Estimates from a network trained on simulations for materials that may not exist (not calculations).

Task: estimate the ML-r²SCAN+rVV10 result for amorphous Sn77Zn14P9 oxide (remark: a learned potential made the glass).
Answer: mass per unit volume 6.08 g/cc

Task: estimate the ML-r²SCAN+U+rVV10 result for CsSn2Cl6 (cesium tin chloride) in No. 5.
Answer: electron band mass 3.2 mₑ